Compound & Space group & Theory & Threshold energy for direct absorption of 10 per micrometer [eV] \\
\hline
Be2SnGeN4 & C2/c & ML-r2SCAN shifted to the HSE06 gap & 4.35 \\
C$_{11}$H$_{13}$BrN$_2$O & No. 4 & ML-r2SCAN shifted to the HSE06 gap & 4.86 \\
GeGa$_2$Te$_4$ & No. 55 & ML-r2SCAN shifted to the HSE06 gap+SOC & 1.67 \\
C$_{28}$H$_{10}$F$_{10}$ & No. 2 & ML-r2SCAN+rVV10 shifted to the HSE06 gap & 3.14 \\
Fe$_2$GeF$_{11}$ & No. 72 & ML-r2SCAN shifted to the HSE06 gap & 2.78 \\
Hg$_3$SF$_5$ & No. 12 & ML-r2SCAN+U shifted to the HSE06 gap & 3.61 \\
Ba$_3$YLa$_9$O$_{18}$ & No. 176 & ML-r2SCAN shifted to the HSE06 gap & 5.76 \\
CsTlMn$_2$Cl$_4$ & No. 23 & ML-r2SCAN+rVV10 shifted to the HSE06 gap & 4.78 \\
Tl$_3$Sc(AsO$_4$)$_2$ & No. 164 & ML-r2SCAN shifted to the HSE06 gap & 4.80 \\
TmTiO$_3$Cl & No. 119 & ML-r2SCAN shifted to the HSE06 gap & 5.11 \\
TcRbCsF6 & No. 163 & ML-r2SCAN shifted to the HSE06 gap & 7.90 \\
Ba$_2$TaNbPbF$_{15}$ & No. 15 & ML-r2SCAN shifted to the HSE06 gap & 6.92 \\
KBiWO4(SeO4) & I-4 & ML-r2SCAN shifted to the HSE06 gap & 5.16 \\
Pd$_2$HfO$_6$ & No. 2 & ML-r2SCAN+rVV10 shifted to the HSE06 gap & 3.02 \\
Na2(SeH)Cl & P21/m & ML-r2SCAN+rVV10 shifted to the HSE06 gap & 5.17 \\
Sm$_3$GaO$_6$ & No. 36 & ML-r2SCAN+rVV10 shifted to the HSE06 gap & 6.15 \\
Ac2SeS2 & P-3m1 & ML-r2SCAN+rVV10 shifted to the HSE06 gap & 4.05 \\
MnVAg$_2$PO$_4$F$_5$ & No. 146 & ML-r2SCAN+U shifted to the HSE06 gap & 2.17 \\
BeGeAt$_4$ & No. 12 & ML-r2SCAN+rVV10 shifted to the HSE06 gap & 2.65 \\
SrXeF9 & I4/m & ML-r2SCAN+rVV10 shifted to the HSE06 gap & 3.60 \\
Rb4BaSi3O9 & Ama2 & ML-r2SCAN shifted to the HSE06 gap & 7.41 \\
Gd(CN2)F & Cmcm & ML-r2SCAN shifted to the HSE06 gap & 5.18 \\
TbAl3Cl12 & P3112 & ML-r2SCAN+rVV10 shifted to the HSE06 gap & 6.37 \\
CsMgInS$_3$ & No. 63 & ML-r2SCAN shifted to the HSE06 gap & 4.13 \\
RbSc$_2$SbO$_6$ & No. 146 & ML-r2SCAN shifted to the HSE06 gap+SOC & 5.62 \\
RbSeS$_2$ & No. 1 & ML-r2SCAN+rVV10 shifted to the HSE06 gap & 2.37 \\
Tl3YAc2S6 & C2/m & ML-r2SCAN+rVV10 shifted to the HSE06 gap & 3.75 \\
SrMnPoO$_6$ & No. 149 & ML-r2SCAN shifted to the HSE06 gap & 3.51 \\
Hg$_2$VF$_8$ & No. 12 & ML-r2SCAN+U shifted to the HSE06 gap & 5.13 \\
Y$_2$MoO$_5$(O$_2$) & No. 14 & ML-r2SCAN+rVV10 shifted to the HSE06 gap & 4.37 \\
Ba$_2$ZnPd$_2$I$_{14}$ & No. 7 & ML-r2SCAN+U shifted to the HSE06 gap & 1.46 \\
Ba$_2$CoO$_3$ & No. 15 & ML-r2SCAN+U shifted to the HSE06 gap & 4.08 \\